Properties predicted by machine learning for materials that may not exist (not first-principles results):

ML-r2SCAN with HSE06 band edges run on BeIn2S4 [Pnma, #62], In on the S site, growth conditions most conducive to defect formation (remark: further charges may be stable) finished: defect formation enthalpy with the Fermi energy at midgap = 1.7 eV
ML-r2SCAN+rVV10 with HSE06 band edges run on Ag2CdSiTe4 [I-42m, #121], In-on-Cd substitution, growth conditions most conducive to defect formation (remark: further charges may be stable) finished: defect formation enthalpy with the Fermi energy at midgap = 0.6 eV
ML-r2SCAN+rVV10 with HSE06 band edges run on Nb3SBr7 [P3m1], Te on Br's site, in the growth that favours it most (remark: further charges may be stable) finished: defect formation enthalpy with the Fermi energy at midgap = 0.6 eV
ML-r2SCAN+rVV10 with HSE06 band edges run on CuSbS3 [R-3, #148], Te-on-Sb substitution, growth conditions most conducive to defect formation (remark: further charges may be stable) finished: defect formation enthalpy with the Fermi energy at midgap = 0.6 eV
ML-r2SCAN with HSE06 band edges run on BeS (beryllium sulphide) [P63mc, #186], Be interstitial, growth conditions most conducive to defect formation (remark: further charges may be stable) finished: defect formation enthalpy with the Fermi energy at midgap = 3.2 eV
ML-r2SCAN+rVV10 with HSE06 band edges run on ordered CoInTe1.5S0.5 [C2, #5], missing In atom, growth conditions most conducive to defect formation (remark: further charges may be stable) finished: defect formation enthalpy with the Fermi energy at midgap = 1.3 eV
ML-r2SCAN with HSE06 band edges run on BaMoO4 (barium molybdate) [I41/a, #88], missing O atom, growth conditions most conducive to defect formation (remark: further charges may be stable) finished: defect formation enthalpy with the Fermi energy at midgap = 0.8 eV
ML-r2SCAN+rVV10 with HSE06 band edges run on ordered AgGa0.5Al0.5Te2 [I-4, #82], P-on-Te substitution, growth conditions most conducive to defect formation (remark: further charges may be stable) finished: defect formation enthalpy with the Fermi energy at midgap = 0.6 eV
ML-r2SCAN with HSE06 band edges run on Ga8SbAs7 [Pmm2], Sb on Ga's site, in the growth that favours it most (remark: further charges may be stable) finished: defect formation enthalpy with the Fermi energy at midgap = 1.8 eV
ML-r2SCAN with HSE06 band edges run on BaSrAg2S2F2 [P4mm], Fr on Ba's site, in the growth that favours it most (remark: further charges may be stable) finished: defect formation enthalpy with the Fermi energy at midgap = 0.3 eV
ML-r2SCAN with HSE06 band edges run on MgP2 [P43212, #96], C-on-P substitution, growth conditions most conducive to defect formation (remark: further charges may be stable) finished: defect formation enthalpy with the Fermi energy at midgap = 2.3 eV
ML-r2SCAN with HSE06 band edges run on stannite-type Ag2FeSnS4, P-on-S substitution, growth conditions most conducive to defect formation (remark: further charges may be stable) finished: defect formation enthalpy with the Fermi energy at midgap = 1.4 eV
ML-r2SCAN with HSE06 band edges run on MgS [F-43m], Sc on Mg's site, in the growth that favours it most (remark: further charges may be stable) finished: defect formation enthalpy with the Fermi energy at midgap = 0.0 eV
ML-r2SCAN with HSE06 band edges run on Cd2SiS4 [Pnma, #62], N-on-S substitution, growth conditions most conducive to defect formation (remark: further charges may be stable) finished: defect formation enthalpy with the Fermi energy at midgap = 2.3 eV
ML-r2SCAN+rVV10 with HSE06 band edges run on Mg6V3ZnCd4S14 [P1, #1], Cd interstitial, growth conditions most conducive to defect formation (remark: further charges may be stable) finished: defect formation enthalpy with the Fermi energy at midgap = 2.1 eV
ML-r2SCAN with HSE06 band edges run on calcium metagermanate garnet, Sb-on-Ge substitution, growth conditions most conducive to defect formation (remark: further charges may be stable) finished: defect formation enthalpy with the Fermi energy at midgap = -0.2 eV
ML-r2SCAN with HSE06 band edges run on ordered AgSn0.5Ge0.5S2 [Pmn21, #31], Mg-on-Sn substitution, growth conditions most conducive to defect formation (remark: further charges may be stable) finished: defect formation enthalpy with the Fermi energy at midgap = 0.6 eV
ML-r2SCAN+rVV10 with HSE06 band edges run on MgCd2BeTe4 [I-4, #82], Na-on-Be substitution, growth conditions most conducive to defect formation (remark: further charges may be stable) finished: defect formation enthalpy with the Fermi energy at midgap = 0.4 eV
ML-r2SCAN with HSE06 band edges run on CdLu2S4 [Pnma], Co on Cd's site, in the growth that favours it most (remark: further charges may be stable) finished: defect formation enthalpy with the Fermi energy at midgap = 0.3 eV
ML-r2SCAN with HSE06 band edges run on CuMg2AlSe4 [I-42m, #121], Ce-on-Al substitution, growth conditions most conducive to defect formation (remark: further charges may be stable) finished: defect formation enthalpy with the Fermi energy at midgap = 1.8 eV
ML-r2SCAN+rVV10 with HSE06 band edges run on LaY2ZrAgS8 [Pm], La on S's site, in the growth that favours it most (remark: further charges may be stable) finished: defect formation enthalpy with the Fermi energy at midgap = 3.9 eV
ML-r2SCAN with HSE06 band edges run on LiNb3O8 [Cmcm], Cl on O's site, in the growth that favours it most (remark: further charges may be stable) finished: defect formation enthalpy with the Fermi energy at midgap = -0.2 eV
ML-r2SCAN with HSE06 band edges run on YInO3 [P63cm], Ca on Y's site, in the growth that favours it most (remark: further charges may be stable) finished: defect formation enthalpy with the Fermi energy at midgap = 1.1 eV
ML-r2SCAN with HSE06 band edges run on YTaO4 (yttrium tantalate) [P2/c, #13], Zr-on-Y substitution, growth conditions most conducive to defect formation (remark: further charges may be stable) finished: defect formation enthalpy with the Fermi energy at midgap = -1.1 eV